# ML estimates for materials that may not exist (not first-principles results)

crystal; space group; functional; predicted band gap Eg [eV]
Tl2GeS2; Pbam; ML-HSE; 1.01